tetragonal Sr$_2$TiO$_4$ (001)/orthorhombic SrCaSn (100) heterointerface; ML-r2SCAN+rVV10 with HSE06 band edges; valence band offset (Sr$_2$TiO$_4$ relative to SrCaSn) -3.5 eV
cubic LiI (100)/hexagonal WS$_2$ (0001) heterointerface; ML-r2SCAN+rVV10 with HSE06 band edges; valence band offset (LiI relative to WS$_2$) -0.7 eV